Estimated by a model fitted to DFT

[surrogate r2SCAN+rVV10] tetragonal Ta4N5(100)/orthorhombic Ru2Si(100) stack: ideal work of separation = 3.83 J/m²
[surrogate r2SCAN+rVV10] R-3m PtTe(0001) on P-3m1 CaI2(0001) (remark: this method failed a lab check: work of separation): ideal work of separation = 0.22 J/m²
[surrogate r2SCAN+rVV10] orthorhombic ScGe(111)/tetragonal HfSiO4(101) stack (remark: this method failed a lab check: work of separation): ideal work of separation = 1.73 J/m²
[surrogate r2SCAN+rVV10] trigonal HfTe2(0001)/monoclinic MgV2O6(10-1) stack (remark: this method failed a lab check: work of separation): ideal work of separation = 0.3 J/m²